At the ML-DFT (r2SCAN) level, Ni5CuGa6 [Cmmm] shows a plasma energy of 6.50 eV. At the ML-DFT (r2SCAN) level, Mg3WP4 [#187] shows a plasma energy of 3.16 eV. According to ML-DFT (r2SCAN), Ti3V13 [#38] has a plasma energy of 3.56 eV. According to ML-DFT (r2SCAN), Sc2Ti18GaN10 [#3] has a plasma energy of 2.08 eV. At the ML-DFT (r2SCAN) level, Hf2Ta2Si3 [#191] shows a plasma energy of 3.17 eV. According to ML-DFT (r2SCAN), Au6PtZn [C2/m] has a plasma energy of 6.81 eV. According to ML-r2SCAN+rVV10, Ba3Sc5Ni2SnPt3 [#119] has a plasma energy of 2.25 eV. According to ML-DFT (r2SCAN), CoVGeC [#187] has a plasma energy of 3.20 eV. According to ML-r2SCAN, from the Fermi surface, TiW4B6 [#164] has a ⟨ωp⟩ of 5.25 eV. At the ML-DFT (r2SCAN) level, W3Mn2Al3 [#71] shows a plasma energy of 2.86 eV. At the ML-DFT (r2SCAN) level, Al6V4GeH4N2 [#6] shows a plasma energy ħω_p (r2SCAN) of 2.37 eV. At the ML-DFT (r2SCAN) level, MnAgZn2 [#123] shows a plasma energy of 6.18 eV. According to ML-DFT (r2SCAN), MnFePoBiS5 [#129] has a plasma energy of 2.55 eV. At the ML-r2SCAN+rVV10 level, ZnNbSe4 [#10] shows a plasma energy of 2.86 eV. At the ML-r2SCAN, from the Fermi surface level, Pa3GaP7 [#139] shows a ⟨ωp⟩ of 3.23 eV. According to ML-DFT (r2SCAN), TaAlGa4Co7 [#123] has a plasma energy of 3.52 eV. At the ML-DFT (r2SCAN) level, BaCaFeN10 [#42] shows a plasma energy of 1.13 eV. According to ML-DFT (r2SCAN), MnAgAuZn [#216] has a plasma energy of 7.54 eV. At the ML-DFT (r2SCAN) level, Ce7Mg7NiPd7 [#64] shows a plasma energy of 1.98 eV. According to ML-DFT (r2SCAN), Ba11Pd9Co4 [#65] has a plasma energy of 1.43 eV. At the ML-DFT (r2SCAN) level, RhCu2Ga2Zn2 [R-3] shows a plasma energy of 5.68 eV. According to ML-DFT (r2SCAN), HfScAg8Sn2 [Pm] has a plasma energy of 3.43 eV. According to ML-DFT (r2SCAN), TiCrY3 [Cmcm] has a plasma energy of 1.81 eV. According to ML-DFT (r2SCAN), GdCo9Si4 [#140] has a plasma energy of 2.30 eV. According to ML-r2SCAN+rVV10, from the Fermi surface, Dy6Hf6Zr4Se9 [#148] has a ⟨ωp⟩ of 2.18 eV. At the ML-DFT (r2SCAN) level, La4CoAl [P21/m] shows a plasma energy of 2.16 eV. At the ML-DFT (r2SCAN) level, Ca4Ag3Zn2 [P-3m1] shows a plasma energy of 4.29 eV. At the ML-DFT (r2SCAN) level, AcIr3B2 [#191] shows a plasma energy of 4.32 eV. At the ML-DFT (r2SCAN) level, V4As3 [Cmcm] shows a plasma energy of 1.42 eV. According to ML-r2SCAN+rVV10, Ta8AsS [#12] has a plasma energy of 2.92 eV. At the ML-DFT (r2SCAN) level, SrAu4Zn2 [#139] shows a plasma energy of 5.46 eV. At the ML-DFT (r2SCAN) level, Mg4In3Ga2 [#12] shows a plasma energy of 7.15 eV.